Estimated by a model fitted to DFT

LaAlO3(110) [Pm-3m] with a BN(110) [F-43m] overlayer
functional: ML-r2SCAN+rVV10
work of separation per unit area: 2.1 J m⁻²

YGe3(010) [Cmcm] with a FeAl6(001) [Cmcm] overlayer
functional: ML-r2SCAN+rVV10
work of separation per unit area: 2.2 J m⁻²

LaCu2(0001) [P6/mmm] with a TmTl(110) [Pm-3m] overlayer
functional: ML-r2SCAN+rVV10
work of separation per unit area: 2.3 J m⁻²

NiS(10-11) [R3m] with a Ti2InN(10-10) [P63/mmc] overlayer
functional: ML-r2SCAN+rVV10
work of separation per unit area: 1.8 J m⁻²